Machine-learning estimates, not calculations

ferroelectric orthorhombic HfO2, complex formed by Y on the Hf site and In on the Hf site
functional: estimated HSE
remark: shallow levels aren't counted
E(+/2+) - E_VBM: 0.35 eV

β-SiC, complex formed by interstitial H and S on the Si site
functional: ML-HSE
E_bind ((S_Si-H_i) (q = 0) formed from S_Si (q = +1) + H_i (q = -1), positive means attraction): 1.19 eV